Crystal & Symmetry & Functional & Remark & Result \\
\hline
amorphous Hf47La34Al10Cu9 oxide & - & ML-r2SCAN & a learned potential made the glass & total dielectric constant (electronic + ionic) 20.4 \\
Sc3AuZn & I23 & ML-r2SCAN & - & formation energy from the elements -0.49 eV/atom \\